# Learned estimates of DFT results for possibly hypothetical materials (not first-principles results)

ML-r2SCAN+rVV10 gives a-Hf0.69Al0.26Si0.05O1.87 (remark: a learned potential made the glass) a formation energy per atom (E_form) of -3.6 eV/atom. ML-r2SCAN meta-GGA gives Fe0.58Zr0.28Si0.14 metallic glass (remark: a learned potential made the glass) a formation energy per atom (E_form) of -0.1 eV/atom. ML-r2SCAN+rVV10 predicts that amorphous Al47Si44Zr9 oxide (remark: a learned potential made the glass) has a formation energy per atom (E_form) of -3.1 eV/atom. ML-r2SCAN+rVV10 gives a-La0.62Te0.38O1.69 (remark: a learned potential made the glass) a formation energy per atom (E_form) of -2.7 eV/atom. ML-r2SCAN+rVV10 predicts that amorphous In52Mg19Ag17W12 oxide (remark: a learned potential made the glass) has a formation energy per atom (E_form) of -1.9 eV/atom. ML-r2SCAN+rVV10 gives amorphous Si51P44Sc5 oxide (remark: a learned potential made the glass) a formation energy per atom (E_form) of -2.7 eV/atom. ML-r2SCAN+rVV10 predicts that a-Sb0.43Ge0.31Se0.26 (remark: a learned potential made the glass) has a formation energy per atom (E_form) of 0.0 eV/atom. ML-r2SCAN meta-GGA predicts that amorphous Fe67P15Co18 (remark: a learned potential made the glass) has a formation energy per atom (E_form) of -0.1 eV/atom. ML-r2SCAN+rVV10 gives a-B0.56Li0.32Si0.12O1.24 (remark: a learned potential made the glass) a formation energy per atom (E_form) of -2.6 eV/atom. ML-r2SCAN+rVV10 predicts that amorphous Si35Mg30Ir18Ge17 oxide (remark: a learned potential made the glass) has a formation energy per atom (E_form) of -2.5 eV/atom. ML-r2SCAN+rVV10 gives a-Si-N-C (25 at.% N and 19 at.% C, balance Si, 2.568 g/cm3) (remark: a learned potential made the glass) a formation energy per atom (E_form) of -0.3 eV/atom. ML-r2SCAN+rVV10 predicts that a-Ta0.54Sn0.3Al0.11Ga0.05O2.19 (remark: a learned potential made the glass) has a formation energy per atom (E_form) of -2.6 eV/atom. ML-r2SCAN+rVV10 gives amorphous As32Ge14Te40S14 (remark: a learned potential made the glass) a formation energy per atom (E_form) of 0.0 eV/atom. ML-r2SCAN meta-GGA predicts that Fe0.63Co0.28B0.09 metallic glass (remark: a learned potential made the glass) has a formation energy per atom (E_form) of 0.1 eV/atom. ML-r2SCAN+rVV10 predicts that amorphous strontium boron lanthanum oxynitride (Sr0.65B0.29La0.06O0.797N0.252) (remark: a learned potential made the glass) has a formation energy per atom (E_form) of -2.6 eV/atom. ML-r2SCAN+rVV10 gives a-Si0.6P0.4O2.2 (remark: a learned potential made the glass) a formation energy per atom (E_form) of -2.7 eV/atom.